Machine-learning estimates, not calculations

- Ba2ZnN2(110) (I4/mmm) covered by LiI(110) (Fm-3m): ML-estimated r2SCAN+rVV10 work of separation 0.48 J/m²
- YScO3(100) (Pnma) covered by Pb(100) (Fm-3m): ML-estimated r2SCAN+rVV10 (remark: this method failed a lab check: work of separation) work of separation 0.6 J/m²
- WS2(0001) (P63/mmc) covered by Ti3AlC(111) (Pm-3m): ML-estimated r2SCAN+rVV10 (remark: this method failed a lab check: work of separation) work of separation 1.37 J/m²
- AlInN2(110) (Pmc21) [wurtzite (10-10)] covered by HfO2(10-1) (P21/c): ML-estimated r2SCAN+rVV10 work of separation 2.27 J/m²
- SmRh(110) (Pm-3m) covered by Nb2Se(001) (C2/m): ML-estimated r2SCAN+rVV10 work of separation 1.89 J/m²
- NaO(10-10) (P-62m) covered by LiZnN(110) (F-43m): ML-estimated r2SCAN+rVV10 work of separation 1.37 J/m²
- Mo2C(110) with a Pb(111) overlayer: ML-estimated r2SCAN+rVV10 (remark: this method has passed no lab check, and failed one on pairs that react) work of separation 2.35 J/m²
- KMgF3(110) (Pm-3m) covered by ZnAs(010) (Pbca): ML-estimated r2SCAN+rVV10 work of separation 0.39 J/m²